Learned estimates of DFT results for possibly hypothetical materials (not first-principles results):

We ran ML-DFT (r2SCAN) on AlGeMgN3 in I-42d, No. 122 and found that its cohesive energy Ec is 4.9 eV/atom.
We ran ML-DFT (r2SCAN) on Fe3O6Sb in Pnc2, No. 30 and found that its cohesive energy Ec is 4.9 eV/atom.
We ran ML-DFT (r2SCAN) on CrIn3Mn4 in P4/mmm, No. 123 and found that its cohesive energy Ec is 3.0 eV/atom.
When LiSnZn14 in Fmm2 is calculated with ML-DFT (r2SCAN), the cohesive energy Ec is 1.7 eV/atom.
We ran ML-DFT (r2SCAN) on SrMgZn2Cu2H12 in P3m1 and found that its cohesive energy Ec is 2.5 eV/atom.
When PPt12Y4 in Im-3m, No. 229 is calculated with ML-DFT (r2SCAN), the cohesive energy Ec is 6.3 eV/atom.
We ran ML-DFT (r2SCAN) on Al12FNi16 in Cm, No. 8 and found that its cohesive energy Ec is 4.8 eV/atom.
When F6O2SbV in P-1, No. 2 is calculated with ML-r2SCAN+rVV10, the cohesive energy Ec is 4.4 eV/atom.
When Cd2CrEu4Pd3 in Cm, No. 8 is calculated with ML-DFT (r2SCAN), the cohesive energy Ec is 3.2 eV/atom.
We ran ML-DFT (r2SCAN) on Ba2Sr3Te4 in P21/c and found that its cohesive energy Ec is 3.9 eV/atom.
We ran ML-DFT (r2SCAN) on Mg2RhZn6 in P42/mnm, No. 136 and found that its cohesive energy Ec is 2.2 eV/atom.
When B9HfLaSi9Sr2Y2 in P1, No. 1 is calculated with ML-DFT (r2SCAN), the cohesive energy Ec is 5.5 eV/atom.
We ran ML-DFT (r2SCAN) on Au3O8Si4Sr2 in I212121, No. 24 and found that its cohesive energy Ec is 5.7 eV/atom.
We ran ML-DFT (r2SCAN) on GaCaPb in P-6m2 and found that its cohesive energy Ec is 3.0 eV/atom.
When Ca2O8Pt3 in R-3m, No. 166 is calculated with ML-DFT (r2SCAN), the cohesive energy Ec is 4.9 eV/atom.
When Sc2SnZn in R3m, No. 160 is calculated with ML-r2SCAN+rVV10, the cohesive energy Ec is 3.9 eV/atom.